{"compound": "Ti2Ga/F-terminated diamond (110) contact", "method": "ML-DFT (r2SCAN)", "interface energy per unit area [J m⁻²]": -3.32}
{"compound": "Nb3Ir/Si (110) contact, with segregated Mg", "method": "ML-DFT (r2SCAN)", "interface energy per unit area [J m⁻²]": 0.43}
{"compound": "TiPdGe on Si(110), with segregated In", "method": "ML-DFT (r2SCAN)", "interface energy per unit area [J m⁻²]": 0.70}
{"compound": "Rh2Si/GaN (000-1) contact", "method": "ML-DFT (r2SCAN)", "interface energy per unit area [J m⁻²]": 1.81}
{"compound": "ZrIr3/H-terminated diamond (111) contact", "method": "ML-DFT (r2SCAN)", "interface energy per unit area [J m⁻²]": 1.22}
{"compound": "PdSn/H-terminated diamond (111) contact", "method": "ML-DFT (r2SCAN)", "interface energy per unit area [J m⁻²]": -0.04}
{"compound": "Be on BAs(110)", "method": "ML-DFT (r2SCAN)", "interface energy per unit area [J m⁻²]": 1.92}
{"compound": "Y3Si5/4H-SiC (0001) contact", "method": "ML-DFT (r2SCAN)", "interface energy per unit area [J m⁻²]": 1.64}
{"compound": "Zr2Ga/N-terminated diamond (110) contact", "method": "ML-DFT (r2SCAN)", "interface energy per unit area [J m⁻²]": 4.17}
{"compound": "LaC2 on ZnSe(001)", "method": "ML-DFT (r2SCAN)", "interface energy per unit area [J m⁻²]": -1.16}
{"compound": "ZrTe3/AlGaSb2 (001) contact", "method": "ML-DFT (r2SCAN)", "interface energy per unit area [J m⁻²]": 0.39}
{"compound": "TaNi2/Si (110) contact, with segregated W", "method": "ML-DFT (r2SCAN)", "interface energy per unit area [J m⁻²]": 0.32}
{"compound": "LuB2/Si (100) contact, with segregated B", "method": "ML-DFT (r2SCAN)", "interface energy per unit area [J m⁻²]": 1.32}
{"compound": "Ta5B6 on Si(111), with segregated Pd", "method": "ML-DFT (r2SCAN)", "interface energy per unit area [J m⁻²]": 1.24}
{"compound": "Yb3Ge5/Si (100) contact, with segregated Pt", "method": "ML-DFT (r2SCAN)", "interface energy per unit area [J m⁻²]": 0.32}
{"compound": "AuAl2/SiGe (110) contact", "method": "ML-DFT (r2SCAN)", "interface energy per unit area [J m⁻²]": 1.02}
{"compound": "ZrCo2/GaSb (110) contact", "method": "ML-DFT (r2SCAN)", "interface energy per unit area [J m⁻²]": 0.69}
{"compound": "Hf2Ga3/ZnS (001) contact", "method": "ML-DFT (r2SCAN)", "interface energy per unit area [J m⁻²]": 0.32}
{"compound": "TaNi3/InP (100) contact", "method": "ML-DFT (r2SCAN)", "interface energy per unit area [J m⁻²]": 0.58}
{"compound": "Pt2Ge/AlN (000-1) contact", "method": "ML-DFT (r2SCAN)", "interface energy per unit area [J m⁻²]": 1.63}
{"compound": "Ti3Ga/AlGaN2 (10-10) contact", "method": "ML-DFT (r2SCAN)", "interface energy per unit area [J m⁻²]": -0.76}
{"compound": "Rh2Ge/Si (100) contact", "method": "ML-DFT (r2SCAN)", "interface energy per unit area [J m⁻²]": -0.55}
{"compound": "AuPb2/AlN (0001) contact", "method": "ML-DFT (r2SCAN)", "interface energy per unit area [J m⁻²]": 1.97}
{"compound": "RhO2/ZnTe (110) contact", "method": "ML-DFT (r2SCAN)", "interface energy per unit area [J m⁻²]": -1.18}
{"compound": "CoIn2/BP (001) contact", "method": "ML-DFT (r2SCAN)", "interface energy per unit area [J m⁻²]": 1.01}
{"compound": "HfNi2Si2/AlAs (001) contact", "method": "ML-DFT (r2SCAN)", "interface energy per unit area [J m⁻²]": 1.21}
{"compound": "HfGa3/6H-SiC (0001) contact", "method": "ML-DFT (r2SCAN)", "interface energy per unit area [J m⁻²]": 1.68}
{"compound": "Ca5Si3 on CdZnTe2(001)", "method": "ML-DFT (r2SCAN)", "interface energy per unit area [J m⁻²]": -1.31}
{"compound": "RuAl on AlP(110)", "method": "ML-DFT (r2SCAN)", "interface energy per unit area [J m⁻²]": 1.06}
{"compound": "PdGa/CdZnTe2 (001) contact", "method": "ML-DFT (r2SCAN)", "interface energy per unit area [J m⁻²]": 0.88}
{"compound": "Rh2Si/Cd2SeTe (001) contact", "method": "ML-DFT (r2SCAN)", "interface energy per unit area [J m⁻²]": 1.16}
{"compound": "OsB2/Cd2SeTe (001) contact", "method": "ML-DFT (r2SCAN)", "interface energy per unit area [J m⁻²]": 1.75}